amorphous Zr91Si9 oxide | ML-r2SCAN (remark: a learned potential made the glass) | static relative permittivity ε<sub>r</sub> 21.9
SnO<sub>2</sub>-Bi<sub>2</sub>O<sub>3</sub>-Ga<sub>2</sub>O<sub>3</sub> glass (molar ratio 56.1:23.7:20.1) | ML-r2SCAN+rVV10 (remark: a learned potential made the glass) | density 6.97 g/cm3
Ca<sub>2</sub>Se<sub>5</sub> (P1) | ML-r2SCAN+rVV10 | bulk modulus B 36.7 GPa
Al<sub>2</sub>O<sub>3</sub>-Nb<sub>2</sub>O<sub>5</sub>-ZrO<sub>2</sub> glass (molar ratio 72.4:18.1:9.5) | ML-r2SCAN (remark: a learned potential made the glass) | static relative permittivity ε<sub>r</sub> 12.1
Y<sub>2</sub>CaO<sub>4</sub> (Cmce), T = 300 K | ML-r2SCAN | isotopically pure κ<sub>ph</sub> 5.4 W/(m·K)
La<sub>4</sub>Ta<sub>5</sub>PRu<sub>6</sub>N<sub>5</sub> (Cmmm) | ML-PBEsol | bulk modulus B 205 GPa
Y<sub>2</sub>FS (R-3m) | ML-r2SCAN+rVV10 | bulk modulus B 81 GPa
Ti(0001) on a V<sub>2</sub>C(111) (ζ-Fe2N type) substrate | ML-r2SCAN+rVV10 (remark: this method failed a lab check) | work of separation 4.67 J/m^2
ScBeAlC<sub>2</sub> (P3m1) | ML-r2SCAN, quasi-harmonic to first order | average linear CTE at 300 K (r2SCAN) 7.1 ×10⁻⁶ K⁻¹
YInS<sub>3</sub> (Cmc2<sub>1</sub>), neutral sulfur vacancy, S-rich regime | ML-r2SCAN+rVV10 | formation energy 2.51 eV
Y (Fm-3m), dilute Al solute | ML-r2SCAN | ΔH<sub>sol</sub> (elemental solute reference) -0.68 eV
ErNbAg4Te6 (Pmn21) | ML-HSE06 | high-frequency dielectric constant 8.6
Ba<sub>4</sub>U<sub>2</sub>In<sub>2</sub>Se<sub>9</sub>S<sub>3</sub> (P2<sub>1</sub>) | ML-GW (G0W0 from r2SCAN) | estimated band gap 1.82 eV
La<sub>5</sub>Sn<sub>4</sub>Te (103) surface (Immm) | ML-r2SCAN+rVV10 | E<sub>vac</sub> − E<sub>F</sub> 3.55 eV
Ba<sub>20</sub>La<sub>5</sub>Ir<sub>7</sub>O<sub>44</sub> (Pm), (La_Ir + Ir_La) defect complex, charge: 0 | ML-r2SCAN | energy required to interchange two atoms on nearby lattice sites 2.03 eV
CsAg<sub>3</sub>Ru<sub>2</sub>O<sub>6</sub> (C2/m), T = 300 K | ML-r2SCAN | isotopically pure κ<sub>ph</sub> 6.0 W/(m·K)
GaAs–Al<sub>0.375</sub>Ga<sub>0.625</sub>As<sub>0.8125</sub>P<sub>0.1875</sub> heterointerface, (001) orientation, at the in-plane lattice constant of InP | ML-HSE06 + SOC (remark: this method failed a lab check) | valence band offset ΔE<sub>v</sub> (positive if lower in the second layer) 0.24 eV
Si<sub>0.65625</sub>Ge<sub>0.3125</sub>Sn<sub>0.03125</sub>–Ge heterointerface, (110) orientation, at the in-plane lattice constant of Si | ML-HSE06 + SOC (remark: this method failed a lab check) | valence band offset ΔE<sub>v</sub> (positive if lower in the second layer) -0.63 eV
SiO<sub>2</sub>-Ta<sub>2</sub>O<sub>5</sub>-Y<sub>2</sub>O<sub>3</sub> glass (molar ratio 57.1:22.1:20.7) | ML-r2SCAN (remark: a learned potential made the glass) | E<sub>form</sub> -3.18 eV per atom
TlCuHfTe<sub>3</sub> (P2<sub>1</sub>/m), tellurium vacancy, growth conditions most conducive to defect formation | ML-r2SCAN+rVV10 with HSE06 band edges (remark: further charges may be stable) | defect formation energy E^f for a mid-gap Fermi level 2.17 eV
Fm-3m HfC(100) on F-43m AlP(110) | ML-r2SCAN+rVV10 (remark: this method failed a lab check) | work of separation 1.13 J/m^2
W<sub>7</sub>Te<sub>6</sub> (110) surface (P-1) | an ML model of the study of adsorption in HSE06 (starting from r2SCAN+rVV10's structures) | E<sub>ads</sub> of CO (HSE06) -0.88 eV
amorphous SiO2/HfO2 with an oxide layer of 75% Tb and 25% Be | ML-r2SCAN (remark: a learned potential made the glass; this method failed a lab check; the HfO2 is largely crystalline) | shift in threshold voltage -0.330 V
InAs–AlSb<sub>0.25</sub>As<sub>0.75</sub> heterointerface, (001) orientation, at the in-plane lattice constant of In<sub>0.035</sub>Al<sub>0.965</sub>As | ML-HSE06 + SOC (remark: this method failed a lab check) | conduction band offset ΔE<sub>c</sub> (positive if lower in the first layer) 0.76 eV
Tl(0001) on a Mg-ended KMgF<sub>3</sub>(001) (cubic perovskite type) substrate | ML-r2SCAN+rVV10 with HSE06 band edges | electron injection barrier 4.08 eV
SrHgSe<sub>2</sub> (210) surface (Pca2<sub>1</sub>) | ML-r2SCAN+rVV10 | surface energy per unit area 0.49 J/m^2
amorphous SiO<sub>2</sub>/HfO<sub>2</sub> with a mixed-oxide dipole layer (50% La, 50% Ti) | ML-r2SCAN (remark: a learned potential made the glass; this method failed a lab check; the HfO2 is largely crystalline) | shift in threshold voltage -0.355 V
Ca<sub>5</sub>Ta<sub>4</sub>P<sub>2</sub>CO<sub>22</sub> (Pnnm) | ML-G0W0 with spin-orbit coupling | estimated band gap 6.27 eV
Ga<sub>0.8125</sub>In<sub>0.1875</sub>As–Al<sub>0.375</sub>Ga<sub>0.625</sub>As<sub>0.8125</sub>P<sub>0.1875</sub> heterointerface, (001) orientation, at the in-plane lattice constant of GaAs | ML-HSE06 + SOC (remark: this method failed a lab check) | valence band offset ΔE<sub>v</sub> (positive if lower in the second layer) 0.36 eV
Al<sub>2</sub>O<sub>3</sub>-SiO<sub>2</sub>-La<sub>2</sub>O<sub>3</sub> glass (molar ratio 32.4:62.1:5.5) | ML-r2SCAN (remark: a learned potential made the glass) | estimated band gap including tail states 4.27 eV
Cs<sub>2</sub>Ge<sub>2</sub>Se<sub>5</sub> (I-42m) | ML-r2SCAN+rVV10 | formation energy from the elements -0.81 eV per atom
GaN(10-10) with a Hf<sub>4</sub>CuSi<sub>4</sub> overlayer | ML-r2SCAN | specific interfacial energy 0.67 J/m^2